Surrogate-model predictions

wurtzite AlN, pair made of a N monovacancy and a Ta atom occupying an Al lattice site; ML-estimated HSE06 hybrid DFT (remark: shallow levels aren't counted); transition level above valence band (-1/-2): 5.36 eV
β-Ga2O3 in C2/m, P on O's site next to Zn on Ga's site; ML-HSE06 hybrid DFT (remark: shallow levels aren't counted); transition level above valence band (0/-1): 3 eV
low quartz (SiO2), pair made of a Be atom occupying a Si lattice site and a Ba atom occupying a Si lattice site; estimated HSE06 hybrid DFT (remark: shallow levels aren't counted); transition level above valence band (+2/+1): 0.39 eV
zinc-blende ZnS, pair made of an interstitial Cl atom and a F atom occupying a S lattice site; surrogate HSE06 hybrid DFT (remark: shallow levels aren't counted); transition level above valence band (0/-2): 3.25 eV
ordered Hf0.5Zr0.5O2 in Pc, pair made of a W atom occupying a Hf lattice site and a Sc atom occupying a Hf lattice site, compositionally ordered alloy; surrogate HSE06 hybrid DFT (remark: shallow levels aren't counted); transition level above valence band (-4/-5): 5.44 eV
hexagonal BN, pair made of an interstitial Mn atom and a F atom occupying a N lattice site; ML-HSE06 hybrid DFT (remark: shallow levels aren't counted); transition level above valence band (+2/+1): 1.23 eV
alpha-Al2O3 in R-3c, pair made of an interstitial Cl atom and a Hf atom occupying an Al lattice site; surrogate HSE06 hybrid DFT (remark: shallow levels aren't counted); transition level above valence band (0/-1): 7.08 eV
diamond (C), pair made of an interstitial Ni atom and a N substitutional; ML-predicted HSE06 hybrid DFT (remark: shallow levels aren't counted); transition level above valence band (+2/+1): 0.36 eV
alpha-SnO in P4/nmm, P on Sn's site next to Y on Sn's site; ML-HSE06 hybrid DFT (remark: shallow levels aren't counted); transition level above valence band (+2/0): 0.25 eV
monoclinic HfO2 in P21/c, pair made of an interstitial Cu atom and a Ta atom occupying a Hf lattice site; ML-predicted HSE06 hybrid DFT (remark: shallow levels aren't counted); transition level above valence band (0/-1): 4.84 eV
wurtzite ZnO in P63mc, pair made of a P atom occupying a Zn lattice site and a Ge atom occupying a Zn lattice site; ML-estimated HSE06 hybrid DFT (remark: shallow levels aren't counted); transition level above valence band (+3/+2): 1.98 eV
wurtzite GaN in P63mc, Mn on Ga's site next to Y on Ga's site; surrogate HSE06 hybrid DFT (remark: shallow levels aren't counted); transition level above valence band (+2/+1): 0.39 eV
zinc-blende SiC, pair made of a P atom occupying a Si lattice site and a Mg atom occupying a C lattice site; surrogate HSE06 hybrid DFT (remark: shallow levels aren't counted); transition level above valence band (+1/0): 0.88 eV
cassiterite (SnO2), pair made of a Hf atom occupying a Sn lattice site and a C atom occupying an O lattice site; ML-HSE06 hybrid DFT (remark: shallow levels aren't counted); transition level above valence band (+4/+2): 1.55 eV
monoclinic ZrO2, pair made of a Fe atom occupying a Zr lattice site and a Cl atom occupying an O lattice site; ML-HSE06 hybrid DFT (remark: shallow levels aren't counted); transition level above valence band (+3/+2): 0.41 eV
hexagonal La2O3 in P-3m1, S on O's site next to W on La's site; ML-estimated HSE06 hybrid DFT (remark: shallow levels aren't counted); transition level above valence band (+3/+2): 2.81 eV
diamond cubic Si in Fd-3m, pair made of a Pd substitutional and a Pd substitutional; ML-predicted HSE06 hybrid DFT (remark: shallow levels aren't counted); transition level above valence band (+2/+1): 0.05 eV
bixbyite In2O3 in Ia-3, pair made of an interstitial N atom and a Ti atom occupying an In lattice site; ML-predicted HSE06 hybrid DFT (remark: shallow levels aren't counted); transition level above valence band (+2/+1): 1.59 eV
zinc-blende InP, pair made of an interstitial O atom and a Ta atom occupying an In lattice site; estimated HSE06 hybrid DFT (remark: shallow levels aren't counted); transition level above valence band (+1/0): 1.16 eV
2H-MoS2, pair made of a Nb atom occupying a Mo lattice site and a Hf atom occupying a Mo lattice site; ML-predicted HSE06 hybrid DFT (remark: shallow levels aren't counted); transition level above valence band (-2/-3): 1.07 eV
ZnGaInO4 in P2/m, pair made of a Mg atom occupying a Zn lattice site and a Be atom occupying an In lattice site, compositionally ordered alloy; ML-HSE06 hybrid DFT (remark: shallow levels aren't counted); transition level above valence band (0/-1): 0.79 eV
hexagonal GeO2, pair made of an interstitial F atom and an Y atom occupying a Ge lattice site; surrogate HSE06 hybrid DFT (remark: shallow levels aren't counted); transition level above valence band (0/-1): 2.16 eV
diamond-cubic Ge, pair made of an interstitial vanadium atom and a C substitutional; estimated HSE06 hybrid DFT (remark: shallow levels aren't counted); transition level above valence band (+1/0): 0.49 eV
cuprite (Cu2O), pair made of an interstitial Cr atom and a Mo atom occupying a Cu lattice site; surrogate HSE06 hybrid DFT (remark: shallow levels aren't counted); transition level above valence band (+2/+1): 0.62 eV
CuAu-I ordered InGaAs2 in P-4m2, W on In's site next to interstitial F, an ordered alloy; ML-predicted HSE06 hybrid DFT (remark: shallow levels aren't counted); transition level above valence band (+1/0): 0.47 eV
wurtzite BeO, pair made of a Mg atom occupying a Be lattice site and a Lu atom occupying a Be lattice site; ML-estimated HSE06 hybrid DFT (remark: shallow levels aren't counted); transition level above valence band (+1/-1): 7.72 eV
ZrSiO4 in I41/amd, La on Zr's site next to interstitial Na; ML-HSE06 hybrid DFT (remark: shallow levels aren't counted); transition level above valence band (+1/0): 0.23 eV
zircon-type HfSiO4, pair made of a Mg atom occupying a Hf lattice site and an Ag atom occupying a Si lattice site; ML-estimated HSE06 hybrid DFT (remark: shallow levels aren't counted); transition level above valence band (-3/-4): 3.02 eV